Machine-learning estimates for materials that may not exist:

crystal	symmetry	case	method	remark	result
YO(AsO₃)	Aem2	-	ML-r2SCAN+rVV10	-	mh 3.13 m_e
Ca₄V₇Cu₁₄PtRh₂₁	I4mm	-	ML-r²SCAN	-	bulk modulus B0 173 GPa
ZrSc₄Sn₂Se₇	Amm2	-	ML-r²SCAN	-	bulk modulus B0 58 GPa
Y₃Cu metallic glass (ρ = 2.377 g/cm³)	-	-	ML-r2SCAN+rVV10	a learned potential made the glass	modulus of elasticity in tension 49.5 GPa
InSiTe₃	P3̄1m	(101̄1) surface plane, from the bulk band edges	ML-r2SCAN+rVV10	-	E_vac − E_VBM 5.43 eV
RhFe₃B	P6/mmm	-	ML-r²SCAN	-	bulk resistivity at room temperature 27.8 μΩ cm
amorphous Ge52S36Y12	-	-	ML-r2SCAN+rVV10	a learned potential made the glass	energy of formation -0.44 eV atom⁻¹
a-Sb-Te-Ge (40 at.% Te and 19 at.% Ge, balance Sb)	-	-	ML-r2SCAN with HSE06's shift	a learned potential made the glass; this method failed a lab check	predicted Tauc gap 0.36 eV
LiCeF₅	P1̄	-	ML-r2SCAN+rVV10	-	electron effective mass 48 m_e
In(101) deposited on LaScO₃(010)	-	-	ML-r2SCAN+rVV10	this method failed a lab check	reversible work per unit area to separate the interface into two free surfaces 1.19 J/m²
cubic NaCl(100) on top of rhombohedral Cs₂O(101̄4)	-	-	ML-r2SCAN+rVV10	this method failed a lab check	work per unit area to separate the interface into two free surfaces 0.36 J/m²
BaAu3Sc4	P4/mmm	-	ML-r²SCAN	-	plasma energy 3.15 eV
Ge/Al0.5Ga0.5As on GaAs0.8125P0.1875(001)	-	-	ML-HSE06 + SOC	this method failed a lab check	valence band step from Al₀.₅Ga₀.₅As to Ge 0.92 eV
monolayer WSe2 on TaS2	-	-	ML-r2SCAN+rVV10 with HSE06 band edges	this method failed a lab check	n-type SBH 1.94 eV
Y₃CoSn₃	C2/m	-	ML-r²SCAN	-	formation energy -0.68 eV atom⁻¹
Nb₃Rh	P4/mmm	(2 1 1) surface plane	ML-r²SCAN	-	work function φ 3.87 eV
Si0.125Ge0.875/Ge on Si0.5Ge0.5(001)	-	-	ML-HSE06 + SOC	this method failed a lab check	valence band step from Ge to Si₀.₁₂₅Ge₀.₈₇₅ -0.13 eV
AcCs3F6	R3m	-	ML-r²SCAN	-	mh 6.7 m_e
interface of β-Al₀.₂₅In₀.₂₅Ga₁.₅O₃ with β-In₀.₂₅Ga₁.₇₅O₃ (substrate: β-AlGaO₃(001))	-	-	an ML model of a dielectric-dependent hybrid + SOC	this method failed a lab check	conduction band step from β-Al₀.₂₅In₀.₂₅Ga₁.₅O₃ to β-In₀.₂₅Ga₁.₇₅O₃ -0.19 eV
LuFe	Pm3̄m	(1 1 0) surface plane	an ML model of the study of adsorption in HSE06+D4 (starting from r2SCAN's structures)	-	adsorption energy ΔE_N calculated with HSE06+D4 -2.24 eV
monolayer BiOCl on Pb(111)	-	-	ML-r2SCAN+rVV10	-	unrelaxed W_sep 0.29 J/m²
C₂₂H₂₆F₆P₆O₈PtS₂	P1̄	-	ML-r2SCAN+rVV10	-	formation energy -0.58 eV atom⁻¹
Ba₃LaH₈	Pm3̄m	-	ML-r²SCAN	-	plasma energy 2.51 eV
BaCa₂SbP	P4mm	-	ML-r2SCAN+rVV10	-	electron effective mass 0.50 m_e